Estimates for ideal, clean interfaces

crystal, functional, remark, work of separation [J/m²]
MgSiAs2(110) (I-42d)/RbPrSe2(10-11) (R-3m), surrogate r²SCAN+rVV10, -, 0.4
PdSb2(110) (Pa-3)/ErMg(110) (Pm-3m), surrogate r²SCAN+rVV10, -, 2.8
Pnma BaCl2(100) on F-43m BAs(100), surrogate r²SCAN+rVV10, -, 0.7
Ga2O3(10-11) (R-3c)/Ca2Ge(100) (Pnma), surrogate r²SCAN+rVV10, -, 2.4
Ce(001) on TaN(110) (rock salt structure), surrogate r²SCAN+rVV10, "this method has passed no lab check, and failed one on pairs that react", 3.8
Mo3B2(100) (P4/mbm)/ScRh3(100) (Pm-3m), surrogate r²SCAN+rVV10, -, 5.3
I41/amd Mo2N(100) on F-43m AlSb(111)A, surrogate r²SCAN+rVV10, this method failed a lab check: work of separation, 1.8
Ta2AlC(0001) (P6_3/mmc)/Ta(110) (Im-3m), surrogate r²SCAN+rVV10, -, 5.9
CoAl(110) on a paratellurite-type TeO2(101) substrate, surrogate r²SCAN+rVV10, this method failed a lab check: a work of adhesion's change between two substrates, 1.8
ThTe(111) (Pm-3m)/Ti(10-11) (P6_3/mmc), surrogate r²SCAN+rVV10, -, 2.6
Cs2PtC2(11-20) (P-3m1)/AlN(11-20) (P6_3mc), surrogate r²SCAN+rVV10, -, 0.7
P63/mmc Ti2AlC(0001) on Cmcm ZrGe2(010), surrogate r²SCAN+rVV10, -, 4.9